ML-r2SCAN+rVV10 with HSE06 band edges gives P63/mmc MoS2(0001) on Pm-3m BaSnO3(110) a valence offset (film less substrate) of 2.0 eV.